Properties predicted by machine learning for real and hypothetical materials

Calculations on KPb4LaSe6 (I41/amd) with ML-r2SCAN+rVV10 yield an incompressibility of 47.3 GPa. With ML-r²SCAN, we obtain for MnFe2Si3 (Cmmm) a rigidity modulus of 125 GPa.